compound, space group, case, functional, remark, result
ZnS (zinc sulfide), F-43m, "neutral Zn-site vacancy (V_Zn), Zn-rich limit", ML-r²SCAN+rVV10, -, E_form 4.71 eV
Ir(Zn) alloy at 500 K, -, -, ML-r2SCAN, -, grain-boundary segregation free energy ΔG_seg -0.32 eV
TlCuOTe, P4/nmm, "Cu migration by the interstitial mechanism, charge: 1, path: the easiest", ML-HSE06 on a learned potential's paths, -, migration energy barrier 0.12 eV
K₂PtI₄Cl₂, C2/m, -, ML-r²SCAN+rVV10, -, formation energy per atom -1.08 eV per atom
InAlP (93.75% In)/AlAsSb (31.25% Sb) heterojunction on InAs(001), -, -, ML-HSE06+SOC, this method failed a lab check, conduction band offset ΔE_c (positive if lower in In₀.₉₃₇₅Al₀.₀₆₂₅P) 0.42 eV
(10-12)-oriented BaIr₂Sn surface, P6₃/mmc, -, ML-r2SCAN, -, vacuum work function 3.43 eV
crystalline Ti₃AlC₄/amorphous HfSiO₄ interface, -, -, ML-r2SCAN, a learned potential made the glass; this method failed a lab check, effective work function of the metal on the dielectric 3.86 eV
Th₃Ru₃O₁₁, Pn-3, "neutral O-site vacancy (V_O), O-rich limit", ML-r2SCAN, -, E_form 4.25 eV
(201)-oriented Th₃Ge₂ surface, P4/mbm, -, ML-r2SCAN, -, γ_surf 1.28 J/m2
In₀.₈₇₅Ga₀.₁₂₅As₀.₆₂₅P₀.₃₇₅/ZnSeTe (6.25% Te) heterojunction on Ge(110), -, -, ML-HSE06+SOC, this method failed a lab check, valence band offset ΔE_v (positive if lower in ZnSe₀.₉₃₇₅Te₀.₀₆₂₅) 0.94 eV
tetragonal Ni₃P (100)/tetragonal PbTiO₃ (100), -, -, ML-r²SCAN+rVV10 with HSE06 band edges, this method failed a lab check, Schottky barrier height for electrons 0.72 eV
NbRh₃/O-terminated diamond (110) metal-semiconductor junction, -, -, ML-r²SCAN with HSE06 band edges, this method failed a lab check, Schottky barrier height for electrons 3.49 eV